Estimates from a network trained on simulations for real and hypothetical materials:

With ML-r²SCAN with HSE06 band edges, we obtain for Ni on 3C-SiC(001) (remark: this method failed a lab check) an n-type Schottky barrier height of 0.70 eV.
With ML-r²SCAN with HSE06 band edges, we obtain for CuGa2 on AlGaAs2(001) (remark: this method failed a lab check) an n-type Schottky barrier height of 1.02 eV.
With ML-r²SCAN with HSE06 band edges, we obtain for the Mg<sub>2</sub>La–Ge(111) interface (remark: this method failed a lab check) an n-type Schottky barrier height of 0.45 eV.
Calculations on the TaNi<sub>2</sub>Ga–Si(100) interface, with interfacial Cl with ML-r²SCAN with HSE06 band edges (remark: this method failed a lab check) yield an n-type Schottky barrier height of 0.47 eV.
Calculations on the Lu<sub>5</sub>Si<sub>3</sub>–Si(100) interface, with interfacial Ge with ML-r²SCAN with HSE06 band edges (remark: this method failed a lab check) yield an n-type Schottky barrier height of 0.18 eV.
Calculations on the LuB<sub>2</sub>–Si(110) interface with ML-r²SCAN with HSE06 band edges (remark: this method failed a lab check) yield an n-type Schottky barrier height of 0.49 eV.
Calculations on ZrPt3 on ZnO(000-1) with ML-r²SCAN with HSE06 band edges (remark: this method failed a lab check) yield an n-type Schottky barrier height of 0.50 eV.
Calculations on La4Sb3 on CdS(10-10) with ML-r²SCAN with HSE06 band edges (remark: this method failed a lab check) yield an n-type Schottky barrier height of -0.23 eV.